Source of all values: a machine-learned model estimating the named method's output, not calculations or measurements. Some random noise has been added.

The ML-r2SCAN functional places the relaxed work of separation (impurity left on the energetically preferred surface) for the Sb(0001)-on-B-ended HfB2(0001) (aluminium diboride structure) interface carrying F at 6.9 atoms per nm² (remark: not checked against measurements) at about 0.2 J/m2.
Within the ML-r2SCAN approximation, the separation energy per unit area (after relaxation, impurity kept on the side that minimizes the energy) for a layer of Au(111) on a substrate of O-ended delafossite-type PdCoO2(0001) with 6.3 atoms of Si per square nanometre sandwiched between them (remark: not checked against measurements) takes the value 1.3 J/m².
ML-r2SCAN | substitutional P at the junction of Ni2Ge and Si(110) (remark: an idealized interface) | interface segregation energy (lowest-energy interface site minus semiconductor bulk site) | -0.65 eV
The ML-r2SCAN+rVV10 number for the relaxed work of separation (cost per unit area of detaching the film, with the impurity on the more favourable face) of the interface between Pb(111) and ruthenium diboride-type RuB2(110) containing 13.7 atoms of B per square nanometre (remark: this method has passed no lab check, and failed one on pairs that react) is 1.09 J/m².
If ML-r2SCAN+rVV10 is used for Cu(001) on Si2N2O(010) (sinoite structure) with S at 2/3 monolayer coverage between them (remark: this method failed its lab check), the resulting impurity-modified work of separation is about 0.9 J/m2.
The ML-r2SCAN data give the dopant segregation energy (positive if the dopant prefers the semiconductor interior to every interface site) for the Al interstitial at the interface that Ge(001) forms with Y3Si5 (remark: an idealized interface) as -3.1 eV.
ML-r2SCAN+rVV10 | Pb(001) on Sn-ended 211 MAX-type Zr2SnC(0001) with a sheet density of 2.9e14 C atoms per cm² where the two meet (remark: this method has passed no lab check, and failed one on pairs that react) | relaxed separation energy per unit area | about 0.6 J/m2
Evaluating the minimum segregation energy (interface minus semiconductor interior, at the most favourable site) for interstitial N at the plane of contact between Pb and Si(001) (remark: an idealized interface) with ML-r2SCAN gives -1.9 eV.
[ML-HSE06] The binding energy (energy released when two neutral defects form a neutral pair) for the Li interstitial and the Cl_i defect in adjacent positions in the SrTiO3 (I4/mcm) lattice is 3.03 eV.
Based on ML-r2SCAN, the energy of segregation (dopant at the optimal interface site minus dopant in the semiconductor) for substitutional S at the buried interface of Hf5Si3-covered Ge(110) (remark: an idealized interface) is estimated at -4.0 eV.
Property: work of separation after relaxation; system: a layer of Sn(100) on a substrate of rock salt-type ZrN(001) with 14.3 H atoms per square nanometre sandwiched between them (remark: this method has passed no lab check, and failed one on pairs that react); ML-r2SCAN+rVV10 value: 1.1 J/m2.
The ML-HSE06 pairing energy (isolated neutral defects minus neutral pair, positive if bound) for a single Na atom replacing Si as a nearest neighbour of one Ru atom in an interstitial position in SiGe is 2.2 eV.
According to ML-HSE06, the defect binding energy (pair and separate parts all uncharged, positive means bound) for a single Zr atom replacing In with interstitial Sc as its nearest neighbour in In0.5Ga0.5As, with In and Ga in alternate (001) planes (the real alloy is mostly random) equals 0.7 eV.
Based on ML-HSE06, the pairwise binding energy for the nearest-neighbour configuration of substitutional vanadium on the Ge site and one W atom in an interstitial position in SiGe (remark: all defects neutral) is estimated at 1.54 eV.
